{"formula": "a-Si0.53Ta0.47O1.117N0.745", "xc": "ML-HSE06 hybrid DFT", "remark": "a learned potential made the glass", "estimated bandgap with tail states [eV]": 3.2}
{"formula": "Al3Sc(111) on BaO-ended BaTiO3(001) (cubic perovskite structure)", "xc": "ML-r2SCAN+rVV10", "remark": "this method failed a lab check", "interfacial work of separation [J/m^2]": 0.8}
{"formula": "amorphous 75SnO2–18ZnO–7GeO2 (mol%)", "xc": "ML-r2SCAN meta-GGA", "remark": "a learned potential made the glass", "static dielectric constant": 14}
{"formula": "trigonal PbCu2SnSe4", "sg": "P3121", "xc": "ML-HSE06 hybrid DFT", "E_f [eV per atom]": -0.4}
{"formula": "hexagonal Cu3BrCl3", "sg": "P63/m", "xc": "ML-HSE06 hybrid DFT", "estimated E_gap [eV]": 0.0}
{"formula": "monoclinic Hg2Te", "sg": "P21", "xc": "ML-HSE06 hybrid DFT", "estimated E_gap [eV]": 0.3}
{"formula": "a-SiO1.22N0.52/AlGaAs2 insulator-semiconductor interface", "xc": "ML-r2SCAN with hybrid band edges", "remark": "a learned potential made the glass; this method failed a lab check", "conduction-edge offset (Si1O1.22N0.52 minus AlGaAs2) [eV]": 2.5}
{"formula": "cubic Y3In3Si4", "sg": "Im-3m", "xc": "ML-DFT (PBEsol)", "modulus of rigidity [GPa]": 25}
{"formula": "Ge0.96875Si0.03125–Al0.5625Ga0.4375As0.6875P0.125Sb0.1875 heterointerface, coherently strained to (001)-oriented Si0.75Ge0.25", "xc": "ML-HSE06 with spin–orbit coupling", "remark": "this method failed a lab check", "Ev(Si0.03125Ge0.96875) - Ev(Al0.5625Ga0.4375As0.6875P0.125Sb0.1875) [eV]": 0.6}
{"formula": "tetragonal Li45Mn2Ga6Rh12", "sg": "I-4m2", "xc": "ML-r2SCAN meta-GGA", "ρ(300 K) [uOhm cm]": 40}
{"formula": "arsenene monolayer/NbN (100) interface", "xc": "ML-r2SCAN+rVV10", "unrelaxed separation energy per unit area [J/m^2]": 1.4}
{"formula": "rhombohedral La4Si3O12", "sg": "R-3", "xc": "ML-r2SCAN, quasi-harmonic to first order", "direction-averaged linear expansion coefficient αL(300 K) computed with the r2SCAN functional [10⁻⁶/K]": 9}
{"formula": "GaP0.375As0.625–Hg0.0625Mg0.9375S0.625Se0.375 heterointerface, coherently strained to (001)-oriented Hg0.3125Mg0.6875S", "xc": "ML-HSE06 with spin–orbit coupling", "remark": "this method failed a lab check", "Ec(Hg0.0625Mg0.9375S0.625Se0.375) - Ec(GaAs0.625P0.375) [eV]": 0.1}
{"formula": "P-3m1 BaMg2P2(0001) on Fddd RuGa2(001)", "xc": "ML-r2SCAN+rVV10 with HSE06 band edges", "Ev(BaMg2P2) - Ev(RuGa2) [eV]": -1.4}
{"formula": "tetragonal Rb3IrO4", "sg": "I4/mmm", "case": "at 300 K", "xc": "ML-r2SCAN meta-GGA", "isotopically pure κph [W/(m·K)]": 1.9}
{"formula": "cubic PuTi3Ag2SnCl17", "sg": "F-43m", "xc": "ML-r2SCAN+rVV10", "hole effective mass [mₑ]": 12}